Estimates, from a fitted model

ML-estimated band-gap energy [eV]:
Ag0.9Na0.1AlTe2: 2.16
HoTlTe$_2$: 0.98
EuBa2As2: 0.92
Rb2Pd0.96Te0.04Cl4: 1.87
Al$_3$CsTe$_5$: 2.40
Ge$_{0.57}$Sn$_{0.43}$S: 1.37
Na$_{1.2}$Zn$_{1.25}$Cu$_{0.4}$Sn$_{0.98}$Se$_4$: 1.65
SiCrAgSe4: 1.15
Te$_{0.29}$MoS$_{1.71}$: 1.61
Pr3Cu3Sb4: 0.34
HgCsSbS$_3$: 2.30
C$_{0.04}$B$_{0.96}$N$_4$S$_4$F$_3$ (P2$_1$/c, #14): 3.34
Rb$_2$SnF$_6$ (rubidium hexafluorostannate(IV)): 7.62
Rb6Mg3Te3CCl21: 3.13
erbium niobate (ErNbO4): 4.95
TiSi3SeO7: 3.02